Estimates for ideal, clean interfaces

Formula	Functional	Remark	Result
Al3Sc(111) in contact with ZnF2(110) (rutile type)	estimated r2SCAN+rVV10	this method failed a lab check: a work of adhesion's change between two substrates	work of separation (WoS) 0.97 J m-2
Pm-3n Nb3Sn(111) deposited on P6/mmm ThNi2(10-10)	estimated r2SCAN+rVV10	-	work of interfacial separation 4.49 J m-2
Pm-3n Mo3Ga(111) deposited on P6322 Ni3N(0001)	estimated r2SCAN+rVV10	-	work of interfacial separation 4.51 J m-2
P42/n Zr3Si(100) deposited on R-3m Ba2NF(10-14)	estimated r2SCAN+rVV10	this method failed a lab check: work of separation	work of interfacial separation 1.86 J m-2
P6/mmm YGa2(11-20) deposited on Fm-3m PbS(110)	estimated r2SCAN+rVV10	this method failed a lab check: work of separation	work of interfacial separation 1.15 J m-2
P4/nmm TaMoN(001) deposited on Fm-3m Co2MnGa(100)	estimated r2SCAN+rVV10	-	work of interfacial separation 2.87 J m-2
P6/mmm CoSn(20-21) on P63/mmc V2GaC(0001)	estimated r2SCAN+rVV10	-	work of interfacial separation 4.08 J m-2
Pa-3 MgTe2(100) deposited on P-31m CdAs2O6(10-12)	estimated r2SCAN+rVV10	-	work of interfacial separation 1.01 J m-2
Cmcm TaB(111) deposited on F-43m CdTe(110)	estimated r2SCAN+rVV10	this method failed a lab check: work of separation	work of interfacial separation 1.3 J m-2
P4/mmm PdHg(101) deposited on Pm-3m YAg(110)	estimated r2SCAN+rVV10	-	work of interfacial separation 2.53 J m-2
P63/mmc Cd(10-10) deposited on P63/mmc Ti3Al(10-10)	estimated r2SCAN+rVV10	-	work of interfacial separation 2.65 J m-2
I4/mcm KInTe2(100) on R-3m Ge4As2Te7(0001)	estimated r2SCAN+rVV10	-	work of interfacial separation 0.24 J m-2
Pm-3m NbO(100) deposited on I4/mmm Ca4Bi2O(001)	estimated r2SCAN+rVV10	this method failed a lab check: work of separation	work of interfacial separation 1.13 J m-2
Fd-3m YNi2(111) on P-3m1 Sc2C(0001)	estimated r2SCAN+rVV10	-	work of interfacial separation 2.43 J m-2
R-3m MoB2(10-11) on I-4 Ni3P(110)	estimated r2SCAN+rVV10	-	work of interfacial separation 3.72 J m-2
F-43m ScAuSn(110) on I-42d CuAlSe2(110)	estimated r2SCAN+rVV10	-	work of interfacial separation 1.11 J m-2
I4/mmm Pa(110) on I4/mcm Mo5Si3(101)	estimated r2SCAN+rVV10	-	work of interfacial separation 4.33 J m-2
Im-3m Fe(110) deposited on P6/mmm LaGa2(0001)	estimated r2SCAN+rVV10	-	work of interfacial separation 3.15 J m-2
Fm-3m Na2Se(111) deposited on P-3m1 ZrS2(0001)	estimated r2SCAN+rVV10	-	work of interfacial separation 0.29 J m-2
Fm-3m PtSn2(111) deposited on Pm-3m ZrRu(110)	estimated r2SCAN+rVV10	-	work of interfacial separation 2.44 J m-2
Pm-3n W(100) deposited on P63/mmc Ti2AlC(0001)	estimated r2SCAN+rVV10	-	work of interfacial separation 5.31 J m-2
P4/nmm CaHBr(001) deposited on I4/mcm SrS2(112)	estimated r2SCAN+rVV10	-	work of interfacial separation 0.26 J m-2
Fddd TiSi2(001) deposited on Pm-3m MgAg(100)	estimated r2SCAN+rVV10	-	work of interfacial separation 1.98 J m-2
Fd-3m HfMo2(100) deposited on Pm-3m TiIr3(110)	estimated r2SCAN+rVV10	-	work of interfacial separation 6.12 J m-2
Zn(0001) in contact with TiN(001) (rock salt type)	estimated r2SCAN+rVV10	this method has passed no lab check, and failed one on pairs that react	work of separation (WoS) 1.12 J m-2
P63/mcm Zr5Si3(10-10) deposited on R-3m Bi(01-12)	estimated r2SCAN+rVV10	-	work of interfacial separation 2.38 J m-2
P63/mcm Nb5N6(0001) on Fd-3m NdMg2(111)	estimated r2SCAN+rVV10	-	work of interfacial separation 2.8 J m-2
Fm-3m Au(110) deposited on I4/mcm Mo2B(001)	estimated r2SCAN+rVV10	-	work of interfacial separation 3.56 J m-2
P6/mmm NbB2(0001) on P21212 Pd7Se4(010)	estimated r2SCAN+rVV10	-	work of interfacial separation 4.07 J m-2
Pnma Fe3C(010) deposited on P-31m CaSb2O6(11-20)	estimated r2SCAN+rVV10	this method failed a lab check: work of separation	work of interfacial separation 3.51 J m-2
Pmmn Ag3Sn(100) deposited on Pnma CaZrO3(001)	estimated r2SCAN+rVV10	this method failed a lab check: work of separation	work of interfacial separation 0.7 J m-2
Fm-3m Na2Te(110) deposited on I4mm Pb2ZrTiO6(100) [perovskite (110)]	estimated r2SCAN+rVV10	-	work of interfacial separation 0.81 J m-2